A fitted model's guesses (not calculations)

When amorphous Al47Zn46B7 oxynitride with 31% N is calculated with ML-r2SCAN+rVV10 (remark: a learned potential made the glass), the formation energy E_f is -1.95 eV per atom.